A fitted model's guesses for possibly hypothetical materials.

| Crystal | Space group | Functional | Predicted lowest direct bandgap [eV] |
|---|---|---|---|
| Cu₁₀Sc₂Sb₄S₁₃ | I4̄2m, no. 121 | ML-HSE06 | 1.9 |